- KLaSe2 (R-3m): ML-r2SCAN+rVV10, without spin-orbit coupling, averaged at 300 K, over all directions direction-averaged hole mass 1.23 mₑ
- sodium bromate (P63): ML-r²SCAN effective hole mass 6.5 mₑ
- PbO2W2Cl8 (C2/c): ML-r2SCAN+rVV10 effective hole mass 6.1 mₑ
- Mn4V3B2O12 (P1), carriers: holes: ML-HSE06 with spin-orbit coupling where it matters, averaged at 300 K, over all directions direction-averaged hole mass from HSE06 9.1 mₑ
- Sr2Mn2O4Se (Pnma): ML-r²SCAN effective hole mass 2.07 mₑ
- CsSiMoF6 (P312): ML-r²SCAN effective hole mass 24.9 mₑ
- MnGaAlTe3Se (Pmn21): an ML model of a calculation of effective masses (r2SCAN on HSE06+D3's structure, without spin-orbit coupling) direction-averaged hole mass 0.74 mₑ
- C4H12O6P2 (P-1): ML-r2SCAN+rVV10 effective hole mass 7.1 mₑ
- C4H20I8N2O4Ta2 (P21/c): ML-r2SCAN+rVV10 effective hole mass 2.20 mₑ
- CeVO4 (I41/amd): ML-r2SCAN+U effective hole mass 13.9 mₑ
- C15H20Ti2O (Cc): ML-r2SCAN+rVV10 effective hole mass 16.3 mₑ
- Sr4MgZn7W4O24 (R3): ML-r²SCAN effective hole mass 4.0 mₑ
- Sr4N2ICl (R-3m): ML-r2SCAN+rVV10 effective hole mass 13.0 mₑ
- Li2AcPuF8 (P-1): ML-r²SCAN effective hole mass 48 mₑ
- MgPbV4O12 (C2): ML-r2SCAN+U effective hole mass 5.3 mₑ
- TlCd2F5 (Cmcm): ML-r²SCAN effective hole mass 2.51 mₑ
- Rb3TlO2 (Pmmn): ML-r2SCAN+rVV10 effective hole mass 3.04 mₑ
- Tl3V5O14 (P31m): ML-r2SCAN+U effective hole mass 2.95 mₑ
- Li4MgGe2Te6 (C2): ML-r²SCAN effective hole mass 1.05 mₑ
- ZnCs2SeS3 (P1): ML-r2SCAN+rVV10 effective hole mass 3.4 mₑ
- NpB12H12 (P1): ML-r²SCAN effective hole mass 15.8 mₑ
- Ag2CdSiS4 (Pc): ML-r2SCAN+rVV10 effective hole mass 1.60 mₑ
- Cs2KVI3O13 (R-3m): ML-r²SCAN effective hole mass 17.3 mₑ
- C7H8BiBr3B (P21/c): ML-r2SCAN+rVV10 effective hole mass 1.94 mₑ